Compound & Method & Remark & Work of adhesion (at most twice the metal's surface energy) [J/m²] \\
\hline
Sb(0001) on LaScO3(001) (orthorhombic perovskite structure) & ML-r²SCAN+rVV10 & this method failed a lab check & 0.378 \\
Sn(100)/MnP-type IrSi(011) interface & ML-r²SCAN+rVV10 & this method failed a lab check & 1.18 \\
Mo(110)/MnP-type PtSi(011) interface & ML-r²SCAN+rVV10 & this method failed a lab check & 3.78 \\
Ni(001) on WO2(100) (tugarinovite structure) & ML-r²SCAN+rVV10 & this method failed a lab check & 2.49 \\
Na(110)/TiO$_2$(100) (rutile type) interface & ML-r²SCAN+rVV10 & this method failed a lab check & 0.56 \\
Ir(001) on NbN(001) (rock salt structure) & ML-r²SCAN+rVV10 & this method failed a lab check & 3.99 \\
CuPd(110)/Ru-ended caesium chloride-type RuSi(111) interface & ML-r²SCAN+rVV10 & this method failed a lab check & 3.45 \\
Re(0001)/pseudobrookite-type Ta$_3$N$_5$(110) interface & ML-r²SCAN+rVV10 & this method failed a lab check & 2.31 \\
Co(0001)/calcium hexaboride-type LaB$_6$(111) interface & ML-r²SCAN+rVV10 & this method failed a lab check & 2.60 \\
Ir(001)/B-ended aluminium diboride-type AlB$_2$(10−14) interface & ML-r²SCAN+rVV10 & this method failed a lab check & 4.81 \\
Re(0001)/ilmenite-type MgTiO$_3$(10−14) interface & ML-r²SCAN+rVV10 & this method failed a lab check & 1.40 \\
Ca(001)/In$_2$O$_3$(110) (bixbyite type) interface & ML-r²SCAN+rVV10 & this method failed a lab check & 1.23 \\